1. YHf3MgZr11N7 (space group Imma), neutral Y vacancy, Y-rich: ML-r²SCAN formation energy 3.07 eV
2. Si0.9Ta0.1OxNy glass (N/(N+O) = 0.22): ML-r²SCAN (remark: a learned potential made the glass) estimated gap with tail states 2.68 eV
3. film of cubic strontium selenide (100) on orthorhombic Cs2Se3 (010): ML-r2SCAN+rVV10 (remark: this method failed a lab check) work of separation 0.35 J/m²
4. S48Sn45La7 glass: ML-r2SCAN+rVV10 (remark: a learned potential made the glass) formation energy -0.48 eV/atom
5. MnO (space group Pca2_1), Cl substituting for O, in the growth that favours it most: ML-r2SCAN+rVV10 with HSE06 band edges (remark: further charges may be stable) formation energy with Fermi level in mid gap 0.88 eV
6. CaCdIn2O8 (space group C2/c), (10-1) face: ML-r2SCAN+U surface energy 0.72 J/m²
7. CaMnSiO5 (space group C2/c): ML-HSE06 estimated band gap 3.11 eV
8. AsSbSe3 (space group Pnma): ML-r2SCAN+rVV10 estimated band gap 0.73 eV